Machine-learning estimates for materials that may not exist (not first-principles results).

Formula; Space group; Case; Theory; Mean electron effective mass [electron masses]
double perovskite Sr2CaTeO6; -; -; ML-r²SCAN+rVV10; 0.55
Si(SeO4)2; P21/c; carriers: electrons; ML-HSE06 with spin-orbit coupling where it matters, over all directions; 0.63
KNaNiC2N2; I-4m2; -; ML-r²SCAN+rVV10; 0.77
Ca2VO4F; P21/c; -; ML-DFT (r2SCAN); 11.2
K4Tl3ScO8; R-3m; -; ML-DFT (r2SCAN); 0.37
C4H5CuN2S3; P21/c; -; ML-r²SCAN+rVV10; 4.4
In2ZrWO8; Cmmm; -; ML-DFT (r2SCAN); 1.00
RbCeInS4; P21/m; -; ML-r²SCAN+rVV10; 27.6
C44H30N4; P-1; -; ML-r²SCAN+rVV10; 4.1
NiGe3S8F48; C2/m; -; ML-r²SCAN+rVV10; 22.7
Si16H13IN2Te; P-1; -; ML-r²SCAN+rVV10; 1.61
Mg4H4As2; P21/c; -; ML-r²SCAN+rVV10; 0.45
MgCdHg6Te8; C2/m; -; ML-r²SCAN+rVV10; 0.060
SrCdGe2S3O3; P-1; -; ML-r²SCAN+rVV10; 0.36
LiZnV(PO4)2(OH)2; P1; -; ML-r²SCAN+U; 6.4
C12H15N2O4Re; P-1; -; ML-r²SCAN+rVV10; 10.2